Machine-learning estimates, not calculations

HfO2 [Pca21], S on O's site next to W on Hf's site by ML-DFT-HSE06 => binding energy Eb for S_O^{0} + W_Hf^{1+} ⇌ (S_O-W_Hf)^{1+} (positive means attraction) 0.75 eV